strontium magnesium silicide SrMg5Si2 (Immm, #71) by ML-DFT (r2SCAN) → resistivity ρ at 300 K 48 uOhm cm
RhZn intermetallic (P4/mmm, #123) by ML-PBEsol + SOC → resistivity ρ at 300 K 5.3 uOhm cm
strontium molybdenum nitride SrMoN2 (P63/mmc, #194) by ML-DFT-PBEsol → resistivity ρ at 300 K 43.4 uOhm cm
Li2NbCu4Pd17 (I4/mmm) by ML-DFT-PBEsol → resistivity ρ at 300 K 18.2 uOhm cm
MnRh6As4 (P-6m2) by ML-DFT (r2SCAN) → resistivity ρ at 300 K 70 uOhm cm
ordered Hf0.25Ti0.75C (Pm-3m, #221) by ML-PBEsol + SOC → resistivity ρ at 300 K 14.0 uOhm cm
V4Mo4Cr (I4/mmm) by ML-DFT-PBEsol → resistivity ρ at 300 K 10.8 uOhm cm
hafnium aluminum germanide Hf3Al2Ge2 (Immm, #71) by ML-DFT (r2SCAN) → resistivity ρ at 300 K 28.9 uOhm cm
hafnium vanadium aluminum carbide HfV2AlC2 (P63/mmc, #194) by ML-DFT (r2SCAN) → resistivity ρ at 300 K 19.6 uOhm cm
Ta11Ga4 intermetallic (P2/m, #10) by ML-DFT-PBEsol → resistivity ρ at 300 K 99 uOhm cm
barium rhodium germanide BaRh4Ge6 (I-42m, #121) by ML-DFT (r2SCAN) → resistivity ρ at 300 K 60 uOhm cm
SiNiTeAsPt (P4/nmm, #129) by ML-DFT (r2SCAN) → resistivity ρ at 300 K 28.8 uOhm cm